{"formula": "CuBe3AlTe5", "sg": "No. 1", "case": "(1-11) surface plane", "xc": "ML-r2SCAN+rVV10", "surface energy [J/m²]": 0.56}
{"formula": "icosahedral boron arsenide (B6As)", "case": "substitutional vanadium on the arsenic site", "xc": "ML-r2SCAN with HSE06 band edges", "remark": "further charges may be stable", "transition level above valence band (+1/0) [eV]": 0.81}
{"formula": "PbO(100)/CsF(100)", "xc": "ML-r2SCAN+rVV10 with HSE06 band edges", "valence offset (film less substrate) [eV]": 1.90}
{"formula": "Ni5V2O10", "sg": "No. 14", "xc": "ML-r²SCAN", "predicted band gap [eV]": 1.66}
{"formula": "Mg2Ni12P7", "sg": "No. 174", "case": "(Ni_Mg + Mg_Ni) defect complex, charge: 0", "xc": "ML-r²SCAN", "energy to exchange two nearby atoms [eV]": 1.55}
{"formula": "K4Y3ScS8", "sg": "R-3m", "xc": "ML-r2SCAN+rVV10", "formation energy [eV per atom]": -2.17}
{"formula": "NaPtPaSe3", "sg": "No. 63", "xc": "ML-r²SCAN", "formation energy [eV per atom]": -1.27}
{"formula": "monolayer GaTe on TaN(110)", "xc": "ML-r2SCAN+rVV10", "unrelaxed work of separation [J/m²]": 1.56}
{"formula": "InAs/CdS on GaAs0.375Sb0.625(110)", "xc": "ML-HSE06 + spin-orbit coupling", "remark": "this method failed a lab check", "hole barrier from the first layer into the second [eV]": 1.49}
{"formula": "BaAg2(011) on TiSi2(010) [Cmcm]", "xc": "ML-r2SCAN+rVV10", "remark": "this method failed a lab check", "work of separation [J/m²]": 1.77}
{"formula": "two-layer Zr2SbSe2 slab", "xc": "ML-r2SCAN+rVV10", "remark": "this method failed a lab check", "work of separation [J/m²]": 0.372}
{"formula": "Au3Sn/a-HfO2 interface", "xc": "ML-r²SCAN", "remark": "a learned potential made the glass; this method failed a lab check", "effective work function [eV]": 4.45}